KIn₃Cl₄ (R3m, no. 160); ML-r2SCAN+rVV10; hole mass 0.75 m_e
KNbO₃/KNb₀.₂₅Ta₀.₇₅O₃ heterojunction grown on SrTiO₃(001); an ML model of a dielectric-dependent hybrid + SOC (remark: this method failed a lab check); electron barrier from the first layer into the second 0.44 eV
BaHgMgSbP (Cmc2₁, no. 36); ML-r2SCAN and r2SCAN+rVV10; electronic permittivity 11.3
amorphous Mg79Al15Y6 oxynitride with 5% N; ML-r2SCAN (remark: a learned potential made the glass); predicted gap with tail states 2.98 eV
amorphous silicon yttrium aluminum oxynitride (Si₀.₄₃Y₀.₃₈Al₀.₁₉O₁.₁₀₃N₀.₄₀₈); ML-r2SCAN (remark: a learned potential made the glass); predicted gap with tail states 3.56 eV
cubic KCl(100) deposited on β-SiB₃(010); ML-r2SCAN+rVV10 with HSE06 band edges; valence offset (film less substrate) -3.03 eV
CoPSe (P2₁/c, no. 14), F-on-Se substitution (FSe); ML-HSE06 (remark: further charges may be stable); transition level above valence band (+1/0) 0.36 eV
ZrPdAuRh (P6₃mc, no. 186); ML-r2SCAN; shear modulus 59 GPa
Mn₂NbP (Pmmm, no. 47); ML-r2SCAN; bulk modulus 135 GPa
YBrF (P4/nmm, no. 129); ML-r2SCAN; static dielectric constant 10.5
amorphous aluminum hafnium boron lanthanum oxynitride (Al₀.₃₂Hf₀.₃₁B₀.₂₅La₀.₁₂O₁.₄₈₇N₀.₁₁₂); ML-r2SCAN+rVV10 (remark: a learned potential made the glass); density 5.70 g/cm³
Nb(110) on ZrSiO₄(100); ML-r2SCAN+rVV10 (remark: this method failed a lab check); work of separation 1.55 J/m²
orthorhombic CaTiO₃(100)/rhombohedral GeTe(112̄0) junction; ML-r2SCAN+rVV10 (remark: this method failed a lab check); work of separation 0.59 J/m²
amorphous AlLaOx (Al:La = 62:38); ML-HSE06 (remark: a learned potential made the glass); predicted gap with tail states 5.21 eV
Li₅La₄Co₃GeSb₁₂ (P4/m, no. 83), (120) surface plane; ML-r2SCAN; work function 3.93 eV
Si₂Pd₅Cu₄Au (P4/mmm, no. 123); ML-PBEsol; shear modulus 54 GPa